## P-1 HfZrO4(101) [baddeleyite (-101)] on P-3m1 La2O3(0001)
ML-r²SCAN+rVV10 with HSE06 band edges results
valence band offset ΔEv (positive if lower in the substrate): -0.21 eV

## amorphous SiO2/HfO2 stack with an oxide layer whose cations are 75% lithium and 25% aluminum
ML-DFT (r2SCAN) results
remark: a learned potential made the glass; this method failed a lab check; the HfO2 is largely crystalline
ΔVth: -0.674 V

## monoclinic Sc3B2N5 in P2_1/c, neutral nitrogen vacancy, nitrogen chemical potential at its upper limit
ML-DFT (r2SCAN) results
E_form: 3.28 eV

## Ca6InGa2N7 in P4/nmm
ML-DFT (r2SCAN) results
average electron effective mass: 0.29 m_0

## Ir (111) contact to ML MoSi2N4
ML-r²SCAN+rVV10 results
rigid work of separation: 0.50 J/m2

## VPd3/InP (100) stack
ML-r²SCAN with HSE06 band edges results
remark: this method failed a lab check
electron Schottky barrier: 0.41 eV

## monoclinic La2Te3O12 in C2/c
ML-PBEsol+U results
optical dielectric constant: 3.92

## hexagonal RbPrCdS3 in P6_3mc
ML-DFT (r2SCAN) results
isotopically pure average lattice thermal conductivity at 300 K (r2SCAN, BTE): 1.46 W/mK

## Cs3Ca3AlP4 in P63mc
ML-DFT (r2SCAN) results
static dielectric constant ε0: 11.8

## Bi (0001) on top of BaO (110) (rock salt type)
ML-r²SCAN+rVV10 results
remark: this method failed a lab check
ideal work of separation (W_sep): 0.71 J/m2

## tetragonal YScAlGaIr2 in P4/mmm, neutral yttrium vacancy, yttrium chemical potential at its upper limit
ML-DFT (r2SCAN) results
E_form: 3.29 eV

## monoclinic Ba3Sn2BiPt2 in C2/c
ML-r²SCAN+rVV10 results
incompressibility: 45.1 GPa

## CsY(SeO4)2 in P-3
ML-DFT (r2SCAN) results
average electron effective mass: 0.70 m_0

## orthorhombic PuY2In6 in Immm
ML-DFT (r2SCAN) results
shear modulus: 32.9 GPa

## tetragonal TiNi6Ga (100) surface in P4/mmm
ML-DFT (r2SCAN) results
WF: 4.58 eV

## BaTh(PO4)2 in C2
ML-DFT (r2SCAN) results
hole effective mass: 4.6 m_0